Crystal, Symmetry, System, Functional, Remark, Trap level Et − Ev (0/−) [eV]
MgSe2Zn, Cm, substitutional Li impurity at the Zn site, ML-hybrid DFT (HSE06), further charges may be stable, 0.34
Ba2F2O9Ti4, C2/m, substitutional Cr impurity at the Ti site, ML-r2SCAN with HSE06 band edges, further charges may be stable, 2.26
molybdenum sulfide selenide, P63mc, S-on-Mo antisite defect, ML-r2SCAN+rVV10 with HSE06 band edges, further charges may be stable, 0.71
BNa5O4, I222, substitutional Fe impurity at the O site, ML-hybrid DFT (HSE06), further charges may be stable, 3.95
silicon carbide, R3m, C vacancy, ML-r2SCAN with HSE06 band edges, further charges may be stable, 2.83
In4NbO16Ta3, C2/c, O vacancy, ML-DD-RSH-CAM, further charges may be stable, 4.70
aluminum nitride, F-43m, substitutional Si impurity at the Al site, ML-DD-RSH-CAM, further charges may be stable, 5.65
copper(I) tetrathiomolybdate, Fddd, S vacancy, ML-DD-RSH-CAM, further charges may be stable, 2.08
BaBi2B4O10, P21/c, F on O's site, ML-hybrid DFT (HSE06), further charges may be stable, 4.02
BaCuTe3Y, Cmcm, substitutional Fe impurity at the Te site, ML-r2SCAN+rVV10 with HSE06 band edges, further charges may be stable, 0.68
Mg2Se6Tl3U, C2/m, Tl vacancy, ML-r2SCAN+rVV10 with HSE06 band edges, further charges may be stable, 0.07
MgRuSe4, Pna21, Mg vacancy, ML-hybrid DFT (HSE06), further charges may be stable, 0.25
AlCsGeS3, P21/m, S-on-Ge antisite defect, ML-r2SCAN with HSE06 band edges, further charges may be stable, 0.82
strontium thiocyanate, C2/c, substitutional Rh impurity at the N site, ML-r2SCAN with HSE06 band edges, further charges may be stable, 3.03
CrMgNaS3, P21/c, substitutional Ce impurity at the Na site, ML-r2SCAN+rVV10 with HSE06 band edges, further charges may be stable, 2.40
pabstite (BaO9Si3Sn), -, substitutional Nb impurity at the O site, ML-r2SCAN with HSE06 band edges, further charges may be stable, 4.41